Machine-learning estimates, not calculations

o-HfO2 (space group Pca2_1, No. 29), P atom occupying an O lattice site complexed with an Y atom occupying a Hf lattice site by ML-estimated HSE06 hybrid DFT (remark: shallow levels aren't counted) -> ε(0/2-) − E_v 2.88 eV